Estimates for ideal, clean interfaces

When a tin sesquisulfide (001)/tin telluride (111) stack is calculated with ML-predicted r2SCAN+rVV10, the work of separation (WoS) is 0.33 J/m^2. When a dysprosium chloride (001)/sodium fluoride (100) stack is calculated with ML-predicted r2SCAN+rVV10, the work of separation (WoS) is 0.14 J/m^2. When an iron platinum (001)/Ca4Bi2O(001) stack is calculated with ML-predicted r2SCAN+rVV10 (remark: this method failed a lab check: work of separation), the work of separation (WoS) is 1.5 J/m^2. When a barium fluoride (110)/neodymium aluminate (10-14) stack is calculated with ML-predicted r2SCAN+rVV10, the work of separation (WoS) is 0.92 J/m^2. We ran ML-predicted r2SCAN+rVV10 on a VTc(100)/yttrium tetraboride (100) stack and found that its work of separation (WoS) is 3.17 J/m^2. We ran ML-predicted r2SCAN+rVV10 on Fdd2 Ag2O3(110) on R-3 CaSnO3(10-14) and found that its work of separation (WoS) is 1.61 J/m^2. When Cmc21 BaMgF4(010) on R3m BaTiO3(11-20) is calculated with ML-predicted r2SCAN+rVV10, the work of separation (WoS) is 0.96 J/m^2. When P-6m2 InSe(0001) on P63/mmc ScAl3C3(0001) is calculated with ML-predicted r2SCAN+rVV10, the work of separation (WoS) is 1.05 J/m^2. When Pm-3m LaPd3(110) on Pnma YAlO3(100) is calculated with ML-predicted r2SCAN+rVV10 (remark: this method failed a lab check: work of separation), the work of separation (WoS) is 1.47 J/m^2. When a LaRu2(110)/scandium monogermanide (010) stack is calculated with ML-predicted r2SCAN+rVV10, the work of separation (WoS) is 2.86 J/m^2. When a Pt3Si(11-1)/dinickel boride (110) stack is calculated with ML-predicted r2SCAN+rVV10, the work of separation (WoS) is 3.87 J/m^2. When an iridium(111)/niobium arsenide (103) stack is calculated with ML-predicted r2SCAN+rVV10, the work of separation (WoS) is 3.29 J/m^2. We ran ML-predicted r2SCAN+rVV10 on a silicon diselenide (010)/potassium uranate (001) stack and found that its work of separation (WoS) is 0.2 J/m^2. When P21/m Zn3Mo2O9(001) on I4/mmm Ba4Sb2O(001) is calculated with ML-predicted r2SCAN+rVV10, the work of separation (WoS) is 1.26 J/m^2. We ran ML-predicted r2SCAN+rVV10 on F-43m TmNiSb(100) on I-4 Cu2ZnGeTe4(001) and found that its work of separation (WoS) is 1.9 J/m^2. We ran ML-predicted r2SCAN+rVV10 on a strontium chloride (111)/Sr3Sn2O7(100) stack and found that its work of separation (WoS) is 0.42 J/m^2. When R-3m Pt3Te4(0001) on F-43m BeSe(110) is calculated with ML-predicted r2SCAN+rVV10 (remark: this method failed a lab check: work of separation), the work of separation (WoS) is 0.25 J/m^2. We ran ML-predicted r2SCAN+rVV10 on a Cu3Sn(100)/TiRe(110) stack and found that its work of separation (WoS) is 3.6 J/m^2. We ran ML-predicted r2SCAN+rVV10 on a scandium niobate (11-1)/yttrium disilicate (010) stack and found that its work of separation (WoS) is 1.48 J/m^2. When cobalt aluminide (110) bonded to rhenium trioxide-type rhenium trioxide (110) is calculated with ML-predicted r2SCAN+rVV10 (remark: this method has passed no lab check, and failed one on pairs that react), the interfacial cleavage energy is 1.26 J/m^2. When P63/mmc Ru(10-10) on Pm-3m MgPd(111) is calculated with ML-predicted r2SCAN+rVV10, the work of separation (WoS) is 3.5 J/m^2. When a titanium disilicide (010) (Fddd)/Ti3AlN(100) stack is calculated with ML-predicted r2SCAN+rVV10, the work of separation (WoS) is 2.75 J/m^2. When a fcc cobalt(100)/Ba2ZnSb2(010) stack is calculated with ML-predicted r2SCAN+rVV10 (remark: this method failed a lab check: work of separation), the work of separation (WoS) is 1.53 J/m^2. When P63/mmc Ti(10-10) on R-3m Ge4As2Te7(0001) is calculated with ML-predicted r2SCAN+rVV10 (remark: this method failed a lab check: work of separation), the work of separation (WoS) is 3.04 J/m^2.